Approximate values from a learned model for real and hypothetical materials (not first-principles results):

When R-3m KLaO2(10-14) on a P63/mmc MoTe2(0001) substrate is calculated with ML-r2SCAN+rVV10 with HSE06 band edges, the valence offset (film less substrate) is -0.3 eV.
We ran ML-r2SCAN+rVV10 with HSE06 band edges on Pm-3m KMgF3(100) on a C2/m HgCdO2(100) substrate and found that its valence offset (film less substrate) is -3.0 eV.
When Fd-3m Si(111) on a F-43m GaAs(110) substrate is calculated with ML-r2SCAN+rVV10 with HSE06 band edges, the valence offset (film less substrate) is 0.1 eV.
When R-3m CdCl2(0001) on a R-3m Ca2Pt3O8(0001) substrate is calculated with ML-r2SCAN+rVV10 with HSE06 band edges, the valence offset (film less substrate) is -3.8 eV.
We ran ML-r2SCAN+rVV10 with HSE06 band edges on P21/m ZrS3(001) on a Pnma GeSe(001) substrate, lattice match 2 and found that its valence offset (film less substrate) is -1.6 eV.
When Pnma MgB4(001) on F-43m GaAs(100), fit 2 is calculated with ML-r2SCAN+rVV10 with HSE06 band edges, the valence offset (film less substrate) is 0.7 eV.
We ran ML-r2SCAN+rVV10 with HSE06 band edges on P63mc PbI2(0001) [4H polytype] on I-42m Ag2BaGeS4(100) and found that its valence offset (film less substrate) is -1.2 eV.
When R-3 CaPdF6(01-12) on a Pnma GeSe(100) substrate is calculated with ML-r2SCAN+rVV10 with HSE06 band edges, the valence offset (film less substrate) is -3.5 eV.
When Fm-3m SrSe(100) on a P63/mmc WSe2(0001) substrate is calculated with ML-r2SCAN+rVV10 with HSE06 band edges, the valence offset (film less substrate) is 0.1 eV.
We ran ML-r2SCAN+rVV10 with HSE06 band edges on Fddd Sc2S3(001) on a R-3m NaN3(01-12) substrate and found that its valence offset (film less substrate) is 1.4 eV.
We ran ML-r2SCAN+rVV10 with HSE06 band edges on P-3m1 SrMg2N2(10-11) on a P21/m V2O5(001) substrate and found that its valence offset (film less substrate) is 1.9 eV.
We ran ML-r2SCAN+rVV10 with HSE06 band edges on I4/mmm SnF4(001) on an I-4 ZnAl2Te4(100) substrate and found that its valence offset (film less substrate) is -5.0 eV.
When R-3c IrF3(01-12) on a Fm-3m BaSe(100) substrate is calculated with ML-r2SCAN+rVV10 with HSE06 band edges, the valence offset (film less substrate) is -0.3 eV.
We ran ML-r2SCAN+rVV10 with HSE06 band edges on P-3m1 HfS2(0001) on P63mc MgTe(11-20), fit 4 and found that its valence offset (film less substrate) is -0.9 eV.
We ran ML-r2SCAN+rVV10 with HSE06 band edges on R-3m SrZrN2(10-14) on a F-43m HfPdSn(110) substrate and found that its valence offset (film less substrate) is -1.1 eV.
We ran ML-r2SCAN+rVV10 with HSE06 band edges on Fm-3m Li2Te(111) on Fm-3m SnF3(100) and found that its valence offset (film less substrate) is 2.6 eV.